# Learned estimates of DFT results for possibly hypothetical materials (not simulated directly)

crystal & theory & remark & work of separation [J/m²] \\
\hline
Ba$_{3}$P$_{2}$O$_{8}$(0001) grown on CaMg$_{2}$As$_{2}$(0001) & ML-r²SCAN+rVV10 & this method failed a lab check & 0.60 \\
hexagonal La(0001) grown on Lu$_{2}$O$_{3}$(110) & ML-r²SCAN+rVV10 & this method failed a lab check & 1.48 \\
Ti$_{4}$O$_{5}$(001) grown on RbYS$_{2}$(11$\bar{2}$0), lattice match 2 & ML-r²SCAN+rVV10 & this method failed a lab check & 0.75 \\
Ti(10$\bar{1}$0) grown on InP(100), lattice match 2 & ML-r²SCAN+rVV10 & this method failed a lab check & 3.77 \\